Estimates only: a machine-learned model predicted what each named method would give, and no value below is a calculation or measurement. Some random noise has been added.

For the pairing energy (neutral pair from neutral constituents, > 0 is attractive) for B on Hf's site next to interstitial Ag in HfSiO4 (I41/amd), the ML-estimated hybrid DFT (HSE06) value is 7.6 eV.
The ML-estimated hybrid DFT (HSE06) value of the binding energy (positive if they attract) (between neutral defects) for the P-F pair (P<sub>O</sub>–F<sub>O</sub>) in cubic magnesium monoxide (MgO) (Fm-3m, no. 225) is about 4.86 eV.
Based on ML-estimated hybrid DFT (HSE06), the E_b (neutral pair from neutral constituents, > 0 is attractive) for As on Mo's site next to W on Mo's site in 2H-MoS2 (P63/mmc) is estimated at 0.53 eV.
Turning to substitutional Mg on the Si site where cobalt meets silicon(001) (remark: an idealized interface), the ML-estimated DFT (r2SCAN) best-site segregation energy amounts to about -3.5 eV.
Question: For triiron silicide (D03) on silicon(111) with an interstitial C atom at the interface (remark: an idealized interface), what is the interfacial segregation energy (energy at the preferred interface site, taking the semiconductor interior as zero) in ML-estimated DFT (r2SCAN)? Answer: -2.2 eV.
Entry for Sn substituting for Si at the silver/SiGe(001) interface (remark: an idealized interface): ML-estimated DFT (r2SCAN) interface segregation energy (lowest-energy interface site minus semiconductor bulk site) = about -0.4 eV.
Result for the Ti_i defect sitting between the alumina film and the Si3Ge(001) surface (remark: an idealized interface; a learned potential made the glass), ML-estimated DFT (r2SCAN) level, best-site segregation energy: about -1.6 eV.
Note on S on a host lattice site at the buried interface of In0.9P0.1O1.6-covered silicon(001) (remark: an idealized interface; a learned potential made the glass): solute segregation energy (energy with the dopant at its preferred interface site less that with it in the semiconductor) with ML-estimated DFT (r2SCAN) is -1.2 eV.
Our ML-estimated r2SCAN+rVV10 estimate of the work of separation (relaxed separated slabs minus the joined interface, per unit area, with the impurity on its preferred side) for the rhodium(001)/lanthanum phosphate (010) boundary decorated with P at an areal density of 7.0 nm^-2 (remark: this method failed a lab check: a work of adhesion's change between two substrates) is 0.36 J/m^2.
Next is the O$_{\mathrm{i}}$–P$_{\mathrm{S}}$ pair in molybdenite (MoS$_2$) (P6$_3$/mmc, hexagonal), where ML-estimated hybrid DFT (HSE06) puts the binding energy (positive if they attract) (between neutral defects) at 1.78 eV.
In ML-estimated r2SCAN+rVV10, the work of separation (relaxed separated slabs minus the joined interface, per unit area, with the impurity on its preferred side) associated with aluminum(001) in contact with dimolybdenum carbide (110) across an interface containing O impurities at 6.7e14 cm⁻² (remark: this method has passed no lab check, and failed one on pairs that react) is about 2.81 J/m^2.
The ML-estimated hybrid DFT (HSE06) functional places the binding energy (> 0 is attractive) for neutral pair from neutral constituents for Ba on In's site next to Br on O's site in bixbyite In2O3 (Ia-3) at 2.43 eV.
Using ML-estimated hybrid DFT (HSE06), we find that the E$_b$ (neutral defects, > 0 is attractive) for the Hf–Se complex ($\mathrm{Hf_{i}}$–$\mathrm{Se_{O}}$) in α-quartz GeO$_2$ (#152) is about -1.46 eV.
The short answer is that the ML-estimated DFT (r2SCAN) segregation energy (energy change on moving the dopant from inside the semiconductor to its most stable interface site) for an interface between Hf3Ge2 and silicon(001) containing one Co atom in an interstitial position (remark: an idealized interface) is about -2.1 eV.
With the ML-estimated r2SCAN+rVV10 functional, the relaxed separation energy per unit area for a layer of nickel(001) on a substrate of SrO-terminated strontium titanate (001) with 4.0e14 O atoms per square centimetre sandwiched between them (remark: this method failed a lab check: a work of adhesion's change between two substrates) works out to 1.0 J/m^2.
In the ML-estimated hybrid DFT (HSE06) description of the Ni_i–Bi_Si center in zincblende Si0.5Ge0.5 (an ordered alloy), the binding energy (energy released on pairing) for neutral defects is about 0.33 eV.
Note that the ML-estimated DFT (r2SCAN) minimum segregation energy (interface minus semiconductor interior, at the most favourable site) for a single Pd interstitial at an interface site in the hafnium titanate/silicon(001) stack (remark: an idealized interface; a learned potential made the glass) is about -0.2 eV.
